Ga2VGe in Amm2; ML-r²SCAN; ΔEf: -0.11 eV atom⁻¹
diniobium carbide in I4/mcm, neutral vacancy on the Nb sublattice, Nb-rich; ML-r²SCAN; E_form: 4.74 eV